Surrogate-model predictions

Q: What does ML-estimated HSE give for La on Hf's site next to Mo on Hf's site in monoclinic HfO2 (space group P21/c) (remark: shallow levels aren't counted)?
A: The (1+/0) level relative to the valence band maximum is 2.84 eV.

Q: What does ML-estimated HSE give for an O–Al defect pair (O_i–Al_C) in 4H-SiC (remark: shallow levels aren't counted)?
A: The (2+/1+) level relative to the valence band maximum is 0.46 eV.

Task: estimate the estimated HSE result for a Sr–In defect pair (Sr_Al–In_Al) in wurtzite AlN (space group P63mc, No. 186) (remark: shallow levels aren't counted).
Answer: (1+/0) level relative to the valence band maximum 0.75 eV

Q: What does ML-predicted HSE give for a Mn–Al defect pair (Mn_i–Al_i) in corundum (Al2O3) (remark: shallow levels aren't counted)?
A: The (3+/2+) level relative to the valence band maximum is 5.19 eV.